compound  symmetry  case  theory  remark  result
amorphous WO3-GeO2 (molar ratio 83:17)  -  -  ML-r2SCAN+rVV10  a learned potential made the glass  E-modulus 39 GPa
CdCuO2  Pmna  neutral O vacancy (V_O), O-rich  ML-r²SCAN  -  E_f 2.5 eV
Ta25Si9  P-3  -  ML-r²SCAN  without LO-TO splitting  highest phonon wavenumber at q = 0 (without LO–TO splitting) 395 cm^-1
Ba0.5Sr0.5Zr0.5Ti0.5O3–Na0.5K0.5TaO3 heterointerface grown on SrSnO3(001)  -  -  an ML model of a dielectric-dependent hybrid with spin–orbit coupling  this method failed a lab check  CBM of the second layer relative to the first layer -0.4 eV
Sc3Tl2Zn2In3S12  R-3m  -  ML-r²SCAN  without LO-TO splitting  highest phonon wavenumber at q = 0 (without LO–TO splitting) 379 cm^-1
ScHf2Ga2  P4/mbm  -  ML-r²SCAN  -  intraband plasma frequency 3.1 eV
amorphous SiO2/HfO2 gate stack with 3.6×10¹⁴ cations/cm² in its 50% Bi–50% Sn oxide dipole layer  -  -  ML-r²SCAN  a learned potential made the glass; this method failed a lab check; the HfO2 is largely crystalline  threshold-voltage change (ΔVTH) -0.37 V
AgLiGeSe3  Cc  -  ML-r²SCAN  without LO-TO splitting  highest phonon wavenumber at q = 0 (without LO–TO splitting) 362 cm^-1
HfSiO4 with a crystalline Ti3Ta overlayer, interfacial oxygen 2 nm⁻²  -  -  ML-r²SCAN  a learned potential made the glass  work of adhesion Wad for rigid separation 3.0 J/m^2
β-Ga1.75In0.25O3–β-AlGa0.75In0.25O3 heterointerface grown on β-Al1.25In0.25Ga0.5O3(001)  -  -  an ML model of a dielectric-dependent hybrid with spin–orbit coupling  this method failed a lab check  CBM of the second layer relative to the first layer 0.7 eV
GaTiN2(103)  Pnma  -  ML-r²SCAN  -  work function φ 3.8 eV
HfSiO4(101) (I4_1/amd)/ZnGa2S4(100) (I-4) stack, lattice match 2  -  -  ML-r2SCAN+rVV10 with HSE06 band edges  -  VBM of the film relative to the substrate 1.0 eV
GaSb(110) (F-43m) on WC(10-10) (P-6m2), lattice match 2  -  -  ML-r2SCAN+rVV10  this method failed a lab check  work of separation 1.7 J/m^2
Y2Ir4SnGe3  P-4m2  -  ML-r²SCAN  -  ΔEf -0.8 eV/atom
Nb3Se4/Si(111) stack  -  -  ML-r²SCAN  -  energy per unit interface area 0.8 J/m^2
GaP0.1875As0.8125–In0.375Ga0.625As0.1875P0.8125 heterointerface grown on GaAs(001)  -  -  ML-HSE06 with spin–orbit coupling  this method failed a lab check  CBM of the second layer relative to the first layer 0.0 eV
rhodium (Rh)  P6_3/mmc  dilute solid solution of aluminum  ML-r²SCAN  -  solution energy referenced to the solute's elemental chemical potential -2.0 eV
Al0.75Ga0.25As0.9375P0.0625–Al0.0625Ga0.9375As0.4375P0.5625 heterointerface grown on AlAs0.875Sb0.125(110)  -  -  ML-HSE06 with spin–orbit coupling  this method failed a lab check  VBM of the first layer relative to the second layer -0.3 eV
Al3Sc(111)–LaGaO3(010) interface  -  -  ML-r2SCAN+rVV10  this method failed a lab check  work of separation 2.5 J/m^2
Zr3GeSn4O12  Pm  -  ML-HSE06  -  εs 23
Dy5Zr3N8  R-3m  -  ML-r²SCAN  -  ΔEf -2.0 eV/atom
NaAg7(211)  Fm-3m  -  ML-r²SCAN  -  surface energy σ 0.9 J/m^2
yttrium indium oxide (YInO3)  Pnma  neutral O vacancy (V_O), O-rich  ML-r²SCAN  -  E_f 4.9 eV
monolayer HfS2 on Mo(110)  -  -  ML-r2SCAN+rVV10 with HSE06 band edges  this method failed a lab check  Schottky barrier height for electrons 0.4 eV
ordered Ta1.2Nb1.8In13  Pm-3m  -  ML-r2SCAN, from the Fermi surface  -  ⟨ωp⟩ 2.3 eV
amorphous C29H28N16Si27 (1.851 g/cm3)  -  -  ML-r2SCAN+rVV10  a learned potential made the glass  E-modulus 90 GPa
In0.875Ga0.125As/In0.3125Al0.6875As0.5Sb0.5 on GaAs(001)  -  -  ML-HSE06 with spin–orbit coupling  this method failed a lab check  VBM of the first layer relative to the second layer -0.2 eV
BiHfO3Br(001)  C2/m  -  ML-r2SCAN+rVV10  -  surface energy σ 0.3 J/m^2
Fm-3m Ag(110) on P-43m Cu3NbS4(110)  -  -  ML-r2SCAN+rVV10 with HSE06 band edges  this method failed a lab check  Schottky barrier height for electrons 1.1 eV
amorphous Si0.53La0.44Sc0.03O0.88N0.59  -  -  ML-HSE06  a learned potential made the glass  predicted bandgap with tail states 4.1 eV
Ti2Pd3/diamond(100) stack  -  -  ML-r²SCAN  -  energy per unit interface area 3.3 J/m^2
Y on InGaP2(110)  -  -  ML-r²SCAN  -  energy per unit interface area -3.7 J/m^2